# Output of a DFT surrogate for possibly hypothetical materials (not calculations)

Within ML-r2SCAN and r2SCAN+rVV10, rubidium magnesium triiodide (RbMgI₃) in P6₃/mmc is found to have a largest ωLO among the polar modes of 265 cm^-1.